Surrogate-model predictions

Calculations on the body-centered cubic Mo(111)/cubic Rb2Te(111) interface with ML-r²SCAN+rVV10 (remark: this method failed a lab check: work of separation) yield a work of separation of 0.81 J/m².
With ML-r²SCAN+rVV10, we obtain for AgMg(110) on an YPO4(100) substrate (remark: this method failed a lab check: a work of adhesion's change between two substrates) a work of separation of 0.71 J/m².